# Estimates from a network trained on simulations for materials that may not exist (not calculations)

bilayer NaB(OH)4 by ML-r2SCAN+rVV10 (remark: this method failed a lab check) -> work of separation 0.563 J/m²
monolayer PdS2 on Y(0001) by ML-r2SCAN+rVV10 with HSE06 band edges (remark: this method failed a lab check) -> electron barrier 1.17 eV
CsMo3O10Rb (010) surface (P-1), from the bulk band edges by ML-r2SCAN meta-GGA -> ionization energy 6.42 eV
Cr4Gd4O20Si (31-2) surface (C2/m) by ML-r2SCAN meta-GGA -> ionization energy 7.25 eV